ML-DFT-r2SCAN predicts that the F impurity in HCP Co at T = 700 K has a free energy of segregation to grain boundaries of -1.12 eV. ML-DFT-r2SCAN gives copper containing dissolved chromium at 850 kelvin a free energy of segregation to grain boundaries of -0.30 eV. ML-DFT-r2SCAN predicts that platinum containing dissolved lithium at 400 kelvin has a free energy of segregation to grain boundaries of -0.02 eV. ML-DFT-r2SCAN predicts that gold containing dissolved antimony at 500 kelvin has a free energy of segregation to grain boundaries of -0.37 eV. ML-DFT-r2SCAN gives titanium containing dissolved technetium at 800 kelvin a free energy of segregation to grain boundaries of -0.44 eV. ML-DFT-r2SCAN predicts that tungsten containing dissolved tin at 600 kelvin has a free energy of segregation to grain boundaries of -1.55 eV. ML-DFT-r2SCAN gives nickel containing dissolved potassium at 600 kelvin a free energy of segregation to grain boundaries of -2.01 eV. ML-DFT-r2SCAN gives silver containing dissolved thallium at 650 kelvin a free energy of segregation to grain boundaries of -0.24 eV. ML-DFT-r2SCAN gives Ca in Al at 850 K a free energy of segregation to grain boundaries of -1.06 eV. ML-DFT-r2SCAN predicts that palladium containing dissolved selenium at 600 kelvin has a free energy of segregation to grain boundaries of -0.73 eV. ML-DFT-r2SCAN predicts that aluminum containing dissolved ruthenium at 800 kelvin has a free energy of segregation to grain boundaries of -0.47 eV. ML-DFT-r2SCAN gives silver containing dissolved manganese at 400 kelvin a free energy of segregation to grain boundaries of -0.02 eV.